Machine-learning estimates for real and hypothetical materials (not simulated directly)

Task: estimate the ML-r²SCANh result for CaSr3O4 (Cmmm).
Answer: ε(0) 18.3

Task: estimate the ML-r2SCAN meta-GGA result for Cs₁₈Ti₅Al₃O₈ (Pmma, No. 51).
Answer: estimated E_g 0.00 eV

Task: estimate the ML-r2SCAN meta-GGA result for the (10-10) surface of NiO (P63mc).
Answer: IP 4.92 eV

Q: What does ML-r2SCAN meta-GGA give for the (101) surface of KGd2YO4I2 (P4/mmm)?
A: The surface energy γ is 0.54 J/m².